Surrogate-model predictions

formula & method & remark & W_sep [J/m2] \\
\hline
Pm-3m TiIr3(110) on P21/c LaTaO4(001) & estimated r²SCAN+rVV10 & this method failed a lab check: work of separation & 1.96 \\
P-4m2 AlInAs2(100) [zincblende (110)] on P4/nmm LaCuOSe(102) & estimated r²SCAN+rVV10 & - & 0.98 \\
SrTl(100) covered by In(101) & estimated r²SCAN+rVV10 & - & 1.38 \\
P42/n Nb3Si(100) on I4/mmm MoSi2(001) & estimated r²SCAN+rVV10 & - & 3.72 \\
P63/mmc Zr2N2S(0001) on 4H SiC(0001)A & estimated r²SCAN+rVV10 & - & 4.15 \\
AlF3(0001) covered by SrHg(111) & estimated r²SCAN+rVV10 & this method failed a lab check: work of separation & 1.48 \\
CuZn(110) on top of Ti-terminated Ti3AlC2(0001) & estimated r²SCAN+rVV10 & this method has passed no lab check, and failed one on pairs that react & 3.8 \\
I4/mmm TaNi2(001) on R-3m Sb(0001) & estimated r²SCAN+rVV10 & - & 1.91 \\